Estimates for ideal, clean interfaces

ML-estimated r2SCAN+rVV10 predicts that CrB-type nickel monoboride (110)/cubic trimolybdenum silicide (110) has a work of separation of 5.8 J/m².

ML-estimated r2SCAN+rVV10 predicts that hexagonal BaAgSb(0001)/trigonal BaMg2Bi2(0001) has a work of separation of 1 J/m².